{"compound": "LaPa3Ge2", "space_group": "Pmc2_1, #26", "method": "ML-r2SCAN", "elastic constant (C66) [GPa]": 45.3}
{"compound": "HfZrPdSn", "space_group": "F-43m", "method": "ML-r2SCAN", "cohesive energy [eV/atom]": 5.35}
{"compound": "ZnNb3GeF13", "space_group": "R-3, #148", "method": "ML-HSE06", "reflectance below the gap": 0.070}
{"compound": "AlMoYC", "space_group": "Amm2, #38", "method": "ML-r2SCAN", "cohesive energy [eV/atom]": 5.62}
{"compound": "Pt2Y3Ge4", "space_group": "C2/m, #12", "method": "ML-r2SCAN", "colour CIELAB (L*)": 73.6}
{"compound": "CuPdNbO6", "space_group": "P42nm", "method": "ML-r2SCAN", "hole density of states mass [m_e]": 4.8}
{"compound": "CrAlO4F", "space_group": "Pnna, #52", "method": "ML-r²SCAN+SOC", "conduction spin splitting [meV]": 0.0}
{"compound": "SrYAlInAgMo3", "space_group": "F-43m", "method": "ML-r2SCAN", "universal anisotropy index": 0.29}
{"compound": "PaCa2K3S6", "space_group": "C2/m, #12", "method": "ML-r²SCAN shifted to the HSE06 gap", "refractive index at long wavelengths": 2.06}
{"compound": "Hf6Ag2O13", "space_group": "C2/m, #12", "method": "ML-r2SCAN", "distance to the next conduction band [eV]": 0.80}
{"compound": "V4B2Mo26Pt2Au", "space_group": "R3m, #160", "method": "ML-r2SCAN", "daylight through a 10 nm film [%]": 12.7}
{"compound": "Ba5N2O9I2", "space_group": "P6_3/mmc, #194", "method": "ML-r²SCAN shifted to the HSE06 gap", "Abbe number": 35.4}